# Neural-network predictions (not calculations)

(La2SF7)(SbF6) in P21/c was studied in ML-HSE06+D3, where its enthalpy of formation equals -3.17 eV atom⁻¹.

Within ML-r²SCAN, La3Mo8P8 in P4/mmm, #123 is found to have an enthalpy of formation of -0.89 eV atom⁻¹.

W2Si3As3Se4 in P312, #149 was studied in ML-r2SCAN+D4, where its enthalpy of formation equals -0.38 eV atom⁻¹.

Within ML-r²SCAN, Ni3SnPdRhPb in P6_3/mmc, #194 is found to have an enthalpy of formation of -0.10 eV atom⁻¹.

Fr2Ge3H6 in P2_1/m, #11 was studied in ML-r²SCAN, where its enthalpy of formation equals -0.15 eV atom⁻¹.

Within ML-r²SCAN, Ba2AgTcO6 in I4/m, #87 is found to have an enthalpy of formation of -2.05 eV atom⁻¹.

Within ML-r2SCAN+rVV10, KGe2N3 in Cmc2_1, #36 is found to have an enthalpy of formation of -0.32 eV atom⁻¹.

Within ML-r²SCAN, W7ReSi4 in P4mm is found to have an enthalpy of formation of -0.16 eV atom⁻¹.

BaSr2Zn3 in P4/mmm, #123 was studied in ML-r²SCAN, where its enthalpy of formation equals -0.16 eV atom⁻¹.

FeAg15TeS10 in Pc, #7 was studied in ML-r2SCAN+rVV10, where its enthalpy of formation equals -0.11 eV atom⁻¹.

Mg6CuZn in I4/mmm, #139 was studied in ML-r²SCAN, where its enthalpy of formation equals -0.01 eV atom⁻¹.

Within ML-r2SCAN+rVV10, Y3BiMgSe3 in P4/mmm is found to have an enthalpy of formation of -1.61 eV atom⁻¹.

Within ML-r²SCAN, Sc2GeP in R-3m, #166 is found to have an enthalpy of formation of -1.19 eV atom⁻¹.

ZrMnLuRu in R3m, #160 was studied in ML-r²SCAN, where its enthalpy of formation equals -0.30 eV atom⁻¹.

NiCoIr2O6 in P2/m was studied in ML-r2SCAN+U, where its enthalpy of formation equals -1.01 eV atom⁻¹.

Ba3Cu2O4Cl2 in I4/mmm, #139 was studied in ML-r²SCAN, where its enthalpy of formation equals -2.21 eV atom⁻¹.